Output of a DFT surrogate for known or invented materials

Within ML-r2SCAN+rVV10 with HSE06 band edges, In at the Cd position (InCd) in Sc$_{2}$CdGeTe$_{3}$S (Cm) (remark: further charges may be stable) is found to have a transition level below conduction band (+1/0) of 0.3 eV.
Within ML-hybrid DFT (HSE06), a vacancy (VP) in P (Pnnm) (remark: further charges may be stable) is found to have a transition level below conduction band (+1/0) of 0.9 eV.
Te on As's site in FeSi4As4 (P1) was studied in ML-r2SCAN with HSE06 band edges (remark: further charges may be stable), where its transition level below conduction band (+1/0) equals 0.0 eV.
Within ML-hybrid DFT (HSE06), Ce on Zn's site in Zn3WN4 (Pmn21) (remark: further charges may be stable) is found to have a transition level below conduction band (+1/0) of 0.6 eV.
Within ML-hybrid DFT (HSE06), the O self-interstitial (O$_{\mathrm{i}}$) in C$_{10}$H$_{8}$N$_{2}$O$_{2}$ (C2/c) (remark: further charges may be stable) is found to have a transition level below conduction band (+1/0) of 3.2 eV.
Within ML-r2SCAN with HSE06 band edges, W on Bi's site in ErBi2O4Cl (P4/mmm) (remark: further charges may be stable; 4f levels left out) is found to have a transition level below conduction band (+1/0) of 0.2 eV.
I at the S position (IS) in Mg$_{4}$P$_{6}$N$_{12}$S (I$\bar{4}$3m) was studied in ML-hybrid DFT (HSE06) (remark: further charges may be stable), where its transition level below conduction band (+1/0) equals 2.0 eV.
Within ML-hybrid DFT (HSE06), F at the O position (FO) in HfTiO$_{4}$ (P$\bar{1}$) (remark: further charges may be stable) is found to have a transition level below conduction band (+1/0) of 1.0 eV.
Within ML-hybrid DFT (HSE06), Al on Hg's site in LiCu8Hg2GePS10 (C2) (remark: further charges may be stable) is found to have a transition level below conduction band (+1/0) of 0.0 eV.
Within ML-hybrid DFT (HSE06), Co at the Mg position (CoMg) in MgZn$_{7}$O$_{8}$ (P3m1) (remark: further charges may be stable) is found to have a transition level below conduction band (+1/0) of 1.6 eV.
Within ML-hybrid DFT (HSE06), Ge at the O position (GeO) in BAsO$_{4}$ (P3$_{1}$21) (remark: further charges may be stable) is found to have a transition level below conduction band (+1/0) of 3.1 eV.
Within ML-r2SCAN+rVV10 with HSE06 band edges, a Se antisite on the Mg site (SeMg) in Mg$_{4}$Te$_{3}$Se (P$\bar{4}$3m) (remark: further charges may be stable) is found to have a transition level below conduction band (+1/0) of 2.4 eV.
Within ML-hybrid DFT (HSE06), a vacancy on the S sublattice (VS) in ZnAu$_{2}$GeS$_{4}$ (P$\bar{4}$) (remark: further charges may be stable) is found to have a transition level below conduction band (+1/0) of 1.8 eV.
Within ML-r2SCAN+rVV10 with HSE06 band edges, Mo on As's site in Ba(AsF6)2 (P1) (remark: further charges may be stable) is found to have a transition level below conduction band (+1/0) of 4.4 eV.
In on Cd's site in Cd(HF)(AsF6)2 (P21/c) was studied in ML-r2SCAN with HSE06 band edges (remark: further charges may be stable), where its transition level below conduction band (+1/0) equals 1.5 eV.
Within ML-r2SCAN with HSE06 band edges, Nb at the Hf position (NbHf) in HfOS (P2$_{1}$3) (remark: further charges may be stable) is found to have a transition level below conduction band (+1/0) of 2.0 eV.